crystal  space group  system  theory  remark  result
Zn2Sc3Hf2SiSb3  I4/mmm  -  ML-DFT-r2SCAN  -  rigidity modulus 50 GPa
Ni(111) on Ti-ended Ti2AlN(0001) (211 MAX structure)  -  -  ML-r2SCAN+rVV10  this method failed a lab check  ideal work of separation 5.62 J/m^2
β-Al1.25Ga0.75O3/β-Al1.5Ga0.5O3 on β-Ga2O3(001)  -  -  an ML model of a dielectric-dependent hybrid+SOC  this method failed a lab check  barrier height for electrons going from β-Al1.25Ga0.75O3 to β-Al1.5Ga0.5O3 0.16 eV
barium copper germanide BaCuGe  P2_13  (100) facet  ML-r2SCAN+rVV10  -  electron work function 2.95 eV
Cu  Fm-3m  dilute Sc solute  ML-DFT-r2SCAN  -  solution energy referenced to the solute's elemental chemical potential 0.03 eV
barium scandium bismuth oxide Ba2ScBiO6  Fm-3m  -  ML-DFT-r2SCAN  -  predicted energy band gap 2.49 eV
lanthanum niobium boride LaNbB4  R3  (13-41) facet  ML-DFT-r2SCAN  -  electron work function 3.13 eV
K4CuIn5Se10  F-43m  -  ML-r2SCAN+rVV10  -  average electron effective mass 0.201 m_e
AgIr on amorphous Al2O3 with 2 O/nm² between them  -  -  ML-DFT-r2SCAN  a learned potential made the glass  unrelaxed W_sep 1.53 J/m^2
InRb2GeF9  P4/mmm  -  ML-DFT-HSE06  -  high-frequency relative permittivity 1.99
CuNi2PO6  P1  -  ML-r2SCAN+U  -  rigidity modulus 76 GPa
amorphous Ba41Si39W20 oxide  -  -  ML-r2SCAN+rVV10  a learned potential made the glass  elastic modulus 44.0 GPa